Properties predicted by machine learning for materials that may not exist

ML-r2SCAN with HSE06 band edges run on Y11Ta5O28 in C2/m, Sb on O's site, in the growth that favours it most (remark: further charges may be stable) finished: E_form (E_F at midgap) = 3.44 eV
an ML model of the study of a defect (r2SCAN, against HSE06's band edges, with one trapped carrier's self-interaction removed) run on CaCuTi2O6 in R3, interstitial Li (remark: further charges may be stable) finished: energy of formation of the defect with the Fermi energy at the gap centre, in the growth limit that favours it = 0.70 eV
ML-r2SCAN+rVV10 with HSE06 band edges run on GaAl4Sb5 in Imm2, Sn on Al's site, in the growth that favours it most (remark: further charges may be stable) finished: E_form (E_F at midgap) = 0.55 eV
ML-r2SCAN with HSE06 band edges run on tetragonal ZnN2 in I4_122, As_N, growth conditions giving the lowest defect formation energy (remark: further charges may be stable) finished: E_form (E_F at midgap) = 2.66 eV
ML-r2SCAN+rVV10 with HSE06 band edges run on orthorhombic NaZnSnSbP3 in Pnma, Te_Sb, growth conditions giving the lowest defect formation energy (remark: further charges may be stable) finished: E_form (E_F at midgap) = 1.07 eV
ML-r2SCAN with HSE06 band edges run on tetragonal CuZn2AlSe4 in I-42m, H_i, growth conditions giving the lowest defect formation energy (remark: further charges may be stable) finished: E_form (E_F at midgap) = 1.99 eV
ML-r2SCAN+rVV10 with HSE06 band edges run on BiGa3Te6 in Cm, interstitial Ga, in the growth that favours it most (remark: further charges may be stable) finished: E_form (E_F at midgap) = 1.12 eV
ML-r2SCAN+rVV10 with HSE06 band edges run on orthorhombic BaZnPtTe3 in Pmc2_1, V_Zn, growth conditions giving the lowest defect formation energy (remark: further charges may be stable) finished: E_form (E_F at midgap) = 0.71 eV
ML-r2SCAN with HSE06 band edges run on monoclinic Ba2LaBiO6 in C2/m, Eu_Ba, growth conditions giving the lowest defect formation energy (remark: further charges may be stable) finished: E_form (E_F at midgap) = 0.29 eV
ML-r2SCAN with HSE06 band edges run on orthorhombic MgCdSeS in Pna2_1, Zr_Se, growth conditions giving the lowest defect formation energy (remark: further charges may be stable) finished: E_form (E_F at midgap) = 3.45 eV
ML-r2SCAN with HSE06 band edges run on monoclinic Nb2Te2O9 in P2_1/c, Te_i, growth conditions giving the lowest defect formation energy (remark: further charges may be stable) finished: E_form (E_F at midgap) = 1.33 eV
ML-r2SCAN+rVV10 with HSE06 band edges run on rhombohedral Bi2SeS2 in R3m, S_Se, growth conditions giving the lowest defect formation energy (remark: further charges may be stable) finished: E_form (E_F at midgap) = -0.03 eV
ML-r2SCAN with HSE06 band edges run on triclinic Bi3SbO7 in P-1, Sn_Sb, growth conditions giving the lowest defect formation energy (remark: further charges may be stable) finished: E_form (E_F at midgap) = -0.01 eV
ML-r2SCAN+rVV10 with HSE06 band edges run on monoclinic NbS3 in P2_1/c, I_S, growth conditions giving the lowest defect formation energy (remark: further charges may be stable) finished: E_form (E_F at midgap) = 2.19 eV
ML-r2SCAN with HSE06 band edges run on hexagonal ScAl3C3 in P6_3/mmc, In_Sc, growth conditions giving the lowest defect formation energy (remark: further charges may be stable) finished: E_form (E_F at midgap) = 1.29 eV
ML-r2SCAN+rVV10 with HSE06 band edges run on orthorhombic Bi2Se2Te in Pnma, H_i, growth conditions giving the lowest defect formation energy (remark: further charges may be stable) finished: E_form (E_F at midgap) = 0.97 eV